Estimates for ideal, clean interfaces

{"formula": "CdBr₂(0001) [P6₃mc] [4H polytype] covered by InP(111)B [F4̄3m]", "xc": "estimated r²SCAN+rVV10", "separation work [J/m^2]": 0.23}
{"formula": "CuRhO₂(011̄2) [R3̄m] covered by K₃Bi(101̄1) [P6₃/mmc]", "xc": "estimated r²SCAN+rVV10", "separation work [J/m^2]": 1.17}
{"formula": "RbLaS₂(101̄1) [R3̄m] covered by ScAlN₂(110) [Pmc2₁] [wurtzite (10-10)]", "xc": "estimated r²SCAN+rVV10", "separation work [J/m^2]": 0.98}
{"formula": "CaTiO₃(010) [Pnma] covered by SrSb₂O₆(101̄2) [P3̄1m]", "xc": "estimated r²SCAN+rVV10", "separation work [J/m^2]": 1.38}